Crystal & Space group & System & Functional & Result \\
\hline
monoclinic NiMoSO$_6$ & C2/c, monoclinic & at 300 K & ML-r²SCAN+U & κ$_L$ (isotopically pure) 5.6 W m⁻¹ K⁻¹ \\
trigonal KGdHfO$_4$ & P-3m1, trigonal & at 300 K & ML-r²SCAN+rVV10 & κ$_L$ (isotopically pure) 5.7 W m⁻¹ K⁻¹ \\
monoclinic CaSi(PO$_4$)$_2$ & C2/m, monoclinic & at 300 K & ML-r2SCAN & κ$_L$ (isotopically pure) 6.2 W m⁻¹ K⁻¹ \\
tetragonal Mg$_6$Cd$_4$SnAs$_8$ & I4$_1$/amd, tetragonal & - & ML-r²SCAN+rVV10 & direction-averaged phonon thermal conductivity of the isotopically pure crystal at 300 K from the Boltzmann transport equation with r2SCAN 1.24 W m⁻¹ K⁻¹ \\
monoclinic Na$_2$TaInSb$_8$ & C2, monoclinic & temperature: 300 & ML-r²SCAN+rVV10 & direction-averaged phonon thermal conductivity of the isotopically pure crystal at 300 K from the Boltzmann transport equation with r2SCAN 0.71 W m⁻¹ K⁻¹ \\
monoclinic RbErP$_2$O$_7$ & P2$_1$/c, monoclinic & at 300 K & ML-r2SCAN & κ$_L$ (isotopically pure) 0.80 W m⁻¹ K⁻¹ \\
ZnCu4NiSn2Se4S4 & I-4 & at 300 K & ML-r2SCAN & κ$_L$ (isotopically pure) 6.0 W m⁻¹ K⁻¹ \\
trigonal V$_2$O$_2$(CN$_2$) & P-3m1, trigonal & at 300 K & ML-r2SCAN & κ$_L$ (isotopically pure) 10.5 W m⁻¹ K⁻¹ \\
AgInSnS4 & I-4 & at 300 K & ML-r2SCAN & κ$_L$ (isotopically pure) 2.04 W m⁻¹ K⁻¹ \\
rhombohedral ZnMn$_2$SnO$_6$ & R3, rhombohedral & at 300 K & ML-r²SCAN+U & κ$_L$ (isotopically pure) 5.7 W m⁻¹ K⁻¹ \\
Tm3ONSe2 & C2/m & at 300 K & ML-r2SCAN & κ$_L$ (isotopically pure) 5.0 W m⁻¹ K⁻¹ \\
monoclinic Rb$_2$CoAlSn$_4$ & P2$_1$, monoclinic & temperature: 300 & ML-r2SCAN & direction-averaged phonon thermal conductivity of the isotopically pure crystal at 300 K from the Boltzmann transport equation with r2SCAN 0.81 W m⁻¹ K⁻¹ \\